Predictions of a model fitted to DFT for real and hypothetical materials (not calculations):

ML-DFT (r2SCAN) run on TiZn2 on top of GaAs(100) finished: interface energy per unit area = 0.51 J m-2
ML-DFT (r2SCAN) run on CaAl2Ge4As4O22 (space group P-1, triclinic) finished: me* = 0.39 m₀
ML-r2SCAN with hybrid band edges run on interface between a-Ca0.9B0.1O1.05 and 4H-SiC (remark: a learned potential made the glass; this method failed a lab check) finished: ΔEc (Ca0.9B0.1O1.05 relative to 4H-SiC) = -0.45 eV
ML-DFT (r2SCAN) run on (100)-oriented Mg2Rh3Ge surface (space group Pn-3, cubic) finished: electron work function = 4.20 eV
ML-DFT (r2SCAN) run on ordered W0.5Mo1.5N3 (space group I-42m, tetragonal) finished: ΔEf = -0.50 eV atom⁻¹
ML-r2SCAN+rVV10 run on amorphous Zn0.67In0.24Al0.09O1.16 (remark: a learned potential made the glass) finished: formation energy E_f = -1.77 eV atom⁻¹
ML-r2SCAN+U run on Mn3Ta2O8 (space group I41/a, tetragonal) finished: me* = 3.4 m₀
ML-hybrid DFT (HSE06) run on Ba2Zr3S8 (space group C2/m), S vacancy (remark: further charges may be stable) finished: acceptor ionization energy (-/0) = 2.48 eV
ML-DFT (r2SCAN) run on Sr2Ni3AuSi4 (space group P-4m2, tetragonal) finished: estimated energy band gap = 0.00 eV
ML-r2SCAN+rVV10 with HSE06 band edges run on BiAl2Se4 (space group P4/nnc, tetragonal), F at the Se position, at the chemical potential limit most favorable to the defect (remark: further charges may be stable) finished: formation energy ΔEf with the Fermi level at the center of the bandgap = 1.37 eV
ML-DFT (r2SCAN) run on Nd4TiSi2S4 (space group I41/amd, tetragonal) finished: ωp = 1.89 eV
ML-r2SCAN+rVV10 run on Ba2AuBi3 (space group Pmm2) finished: ωp = 2.86 eV